Machine-learning estimates, not calculations

crystal & symmetry & system & theory & remark & +1/0 level relative to the VBM [eV] \\
\hline
polar orthorhombic HfO2 & Pca21 & complex of a nitrogen atom occupying an oxygen site and a N_i interstitial & ML-predicted HSE06 & shallow levels aren't counted & 2.47 \\